| Formula | Space group | Case | Functional | Remark | Result |
|---|---|---|---|---|---|
| a-SiO₂-Al₂O₃-TiO₂ (24.2 mol% Al₂O₃ and 6.2 mol% TiO₂, balance SiO₂) | - | - | ML-HSE06 | a learned potential made the glass | estimated electronic gap counting tail states 4.71 eV |
| Al alloyed with N (T = 650 K) | - | - | ML-r2SCAN | - | free energy change per solute atom on segregation from the bulk to grain boundaries -0.34 eV |
| CuBr (100) grown on Al (100) | - | - | ML-r²SCAN+rVV10 | this method failed a lab check | work of separation per unit area 1.02 J/m^2 |
| Ag₂MoO₄ (111) with a NbSb₂ (20-1) overlayer | - | - | ML-r²SCAN+rVV10 with HSE06 band edges | this method failed a lab check | n-type SBH 1.79 eV |
| AgZrScS₄ (silver zirconium scandium sulfide) | C2/c | - | ML-r2SCAN | - | B_0 66 GPa |
| NH4MnBr3 | P63 | Mn vacancy | ML-r²SCAN with HSE06 band edges | further charges may be stable | (+/0) defect level above the top of the valence band 0.71 eV |
| CuInTeS | Cc | - | ML-r²SCAN and r²SCAN+rVV10 | - | low-frequency dielectric constant 13.4 |
| Ca2AuSb | Cmcm | - | ML-HSE06 | - | estimated electronic band gap 0.04 eV |
| MgSb₂ (magnesium antimonide) | Pa-3 | (100) slab | ML-RPBE | - | N adsorption energy (RPBE) 1.00 eV |
| Ce₂Te₃ (cerium telluride) | Pnma | - | ML-r²SCAN+rVV10 | - | estimated electronic band gap 0.17 eV |
| interface between crystalline TaAlC₂ and HfO₂, with 2 O/nm² at the interface | - | - | ML-r2SCAN | a learned potential made the glass; this method failed a lab check | EWF 3.80 eV |
| RuCu₈ intermetallic | I4/mmm | - | ML-PBEsol | - | estimated electronic band gap 0.00 eV |
| CoSe (cobalt selenide) | F-43m | point defect Se_Co | ML-DD-RSH-CAM | further charges may be stable | acceptor ionization energy (0/−) 1.79 eV |
| a-S₇₇Si₁₂Ga₈Te₃ | - | - | ML-r²SCAN+D3 | a learned potential made the glass | formation energy per atom (ΔE_f) -0.28 eV/atom |
| CaAl₁₅Ga₁₄Ir₂ intermetallic | Amm2 | - | ML-HSE06 | - | estimated electronic band gap 0.00 eV |
| amorphous Hf65Si22La13 oxide | - | - | ML-r²SCAN+rVV10 | a learned potential made the glass | material density 7.45 g/cm^3 |
| MnFe2Ni3 | P4/mmm | - | ML-r2SCAN | without LO-TO splitting | highest optical phonon frequency at Γ 301 cm^-1 |
| a-Se₅₀Ge₃₀Te₁₂Sb₈ | - | - | ML-r²SCAN+rVV10 | a learned potential made the glass | Young modulus 19.7 GPa |
| InP (100) covered by AuGa₂ | - | - | ML-r2SCAN | - | areal energy density of the interface 0.55 J/m^2 |
| ScAlO₃ (100) with a Ni₃Se₂ (01-12) overlayer | - | - | ML-r²SCAN+rVV10 with HSE06 band edges | this method failed a lab check | n-type SBH 3.02 eV |
| RuRhVSe₄ (ruthenium rhodium vanadium selenide) | P1 | - | ML-r2SCAN | - | formation energy from the elements -0.61 eV/atom |
| GaAs–ZnS₀.₁₈₇₅Se₀.₈₁₂₅ heterointerface, pseudomorphic on InP(110) | - | - | ML-HSE06 + SOC | this method failed a lab check | conduction band offset E_c(ZnS₀.₁₈₇₅Se₀.₈₁₂₅) − E_c(GaAs) 0.29 eV |
| KNpH₂Br₈ | P-1 | - | ML-r²SCAN+rVV10 | - | formation energy from the elements -1.08 eV/atom |
| CdS (cadmium sulfide) | F-43m | point defect Znᵢ, in the growth that favours it most | ML-r²SCAN+rVV10 with HSE06 band edges | further charges may be stable | midgap formation energy 0.60 eV |
| Ba₁₀La₂Mg₆Mo₂W₃O₃₄ | P2₁/m | - | ML-HSE06 | - | estimated electronic band gap 3.60 eV |
| Mg6Ge2Si | Immm | (013) surface, from the bulk band edges | ML-HSE06 | - | VBM depth below vacuum 3.47 eV |
| amorphous Si80Ca20 oxynitride with 32% N | - | - | ML-r²SCAN with HSE06's shift | a learned potential made the glass; this method failed a lab check | estimated Tauc gap 5.46 eV |
| face-centered cubic Pd | - | Rh as a dilute alloying solute | ML-r2SCAN | - | solution energy relative to the elemental solute 0.22 eV |
| Th₂In₃Sn₃ intermetallic | P4₂/mmc | Sn_Th–Th_Sn double antisite, charge: 0 | ML-r2SCAN | - | formation energy of a pair of neighbouring anti-site defects 1.88 eV |
| La₂Pd₂Au intermetallic | P4/mbm | - | ML-r2SCAN | - | plasma frequency ω_p 3.69 eV |
| ZrGa2 on AlGaAs2(110) | - | - | ML-r²SCAN with HSE06 band edges | this method failed a lab check | n-type SBH 0.76 eV |
| MgO (100) grown on K₂HgO₂ (001) | - | - | ML-r²SCAN+rVV10 | this method failed a lab check | work of separation per unit area 0.31 J/m^2 |